Neural-network predictions for materials that may not exist (not simulated directly).

ordered Cd₀.₂₅Zn₀.₇₅S (space group I4/mmm) | ML-r2SCAN meta-GGA | bulk modulus: 92 GPa